# Values estimated by a neural network for real and hypothetical materials (not simulated directly)

Task: estimate the ML model of a dielectric-dependent hybrid + spin-orbit coupling result for the β-Al<sub>1.25</sub>In<sub>0.25</sub>Ga<sub>0.5</sub>O<sub>3</sub>/β-Al<sub>1.5</sub>In<sub>0.25</sub>Ga<sub>0.25</sub>O<sub>3</sub> heterojunction, strained to β-Ga<sub>2</sub>O<sub>3</sub> (−201) (remark: this method failed a lab check).
Answer: hole barrier from β-Al<sub>1.25</sub>In<sub>0.25</sub>Ga<sub>0.5</sub>O<sub>3</sub> into β-Al<sub>1.5</sub>In<sub>0.25</sub>Ga<sub>0.25</sub>O<sub>3</sub> 0.06 eV

Q: What does an ML model of a dielectric-dependent hybrid + spin-orbit coupling give for the Ba<sub>x</sub>Pb<sub>1−x</sub>HfO<sub>3</sub> (x = 0.5)/Ba<sub>x</sub>Pb<sub>1−x</sub>SnO<sub>3</sub> (x = 0.5) heterojunction, strained to SrTiO<sub>3</sub> (001) (remark: this method failed a lab check)?
A: The hole barrier from Ba<sub>0.5</sub>Pb<sub>0.5</sub>HfO<sub>3</sub> into Ba<sub>0.5</sub>Pb<sub>0.5</sub>SnO<sub>3</sub> is 0.55 eV.

Q: What does an ML model of a dielectric-dependent hybrid + spin-orbit coupling give for KTaO3/PbHf0.5Sn0.5O3 on KTaO3(001) (remark: this method failed a lab check)?
A: The hole barrier from KTaO<sub>3</sub> into PbHf<sub>0.5</sub>Sn<sub>0.5</sub>O<sub>3</sub> is -0.77 eV.

Q: What does an ML model of a dielectric-dependent hybrid + spin-orbit coupling give for the PbTiO<sub>3</sub>/AgTa<sub>x</sub>Nb<sub>1−x</sub>O<sub>3</sub> (x = 0.25) heterojunction, strained to SrTiO<sub>3</sub> (001) (remark: this method failed a lab check)?
A: The hole barrier from PbTiO<sub>3</sub> into AgTa<sub>0.25</sub>Nb<sub>0.75</sub>O<sub>3</sub> is 0.34 eV.